Machine-learning estimates, not calculations

formula & symmetry & case & functional & result \\
\hline
beta-SiC & - & defect pair of vanadium on the C site and S on the C site & surrogate HSE06 & E_bind (isolated defects minus complex) for neutral pair from neutral constituents 0.44 eV \\
β-Ga2O3 & - & nearest-neighbor pair of substitutional La on the Ga sublattice and In substituting for Ga & ML-estimated HSE06 & stabilization energy of the pair in In_Ga(0) + La_Ga(+1) → In_Ga–La_Ga(+1) 0.01 eV \\
w-AlN & - & As_N-Mg_Al pair & ML-predicted HSE06 & binding energy (positive if they attract) (As_N(+2) + Mg_Al(0) → As_N–Mg_Al(+2)) 2.02 eV \\
α-quartz SiO2 & P3221 & substitutional sodium on the silicon sublattice beside germanium substituting for silicon & ML-estimated HSE06 & binding energy of the pair in charge state -2 0.23 eV \\
cubic diamond (C) & - & Ge_C-Cr_i complex & estimated HSE06 & binding energy with the Fermi level at the valence band's top 0.4 eV \\
cubic In2O3 & - & Mo atom occupying an In site next to a W atom occupying an In site & surrogate HSE06 & complex binding energy for total charge +4 -0.9 eV \\
Si2N2O & Cmc21 & As on the O sublattice paired with one Zr atom in place of a host Si atom at nearest-neighbour distance & ML-predicted HSE06 & binding energy (Fermi level at the valence band's top) 1.85 eV \\
diamond cubic Si & - & interstitial Fe in the first coordination shell of an extra F atom between lattice sites & ML-predicted HSE06 & E_B (neutral) 1.26 eV \\
zinc-blende GaAs & F-43m & Ta at a Ga site beside F at an As site & ML-HSE06 & binding energy for F_As(+1) + Ta_Ga(+1) → F_As–Ta_Ga(+2) 0.82 eV \\
B4 ZnO & - & vacant O site paired with an extra, interstitial Fe atom & ML-predicted HSE06 & binding energy when E_F lies at mid-gap 0.08 eV \\
A-La2O3 & - & Mg substituting for La next to a Ni interstitial & estimated HSE06 & binding energy (attraction positive) for Mg_La(-1) + Ni_i(0) → Mg_La–Ni_i(-1) 0.64 eV \\
quartz-type GeO2 & - & Se on the O site paired with Si substituting for Ge & ML-predicted HSE06 & binding energy (positive if they attract) (Fermi level at the conduction band's bottom) -0.29 eV \\